Estimated by a model fitted to DFT

ZrSiO4, +2 state of Zn_int, zircon-type
functional: surrogate HSE06
migration barrier: 0.09 eV

β-Ga2O3, nearest-neighbor pair of interstitial Na and Mg at a Ga site
functional: ML-estimated HSE06
charge-neutral pair binding energy: 4.01 eV

ZnS, diffusing Hf interstitials carrying total charge +4, zinc-blende
functional: surrogate r2SCAN
migration barrier: 1.84 eV

monoclinic HfO2 (P21/c), nearest-neighbour pair of a vacant Hf site and a single Cr interstitial
functional: ML-estimated HSE06
E_B (neutral): 7.94 eV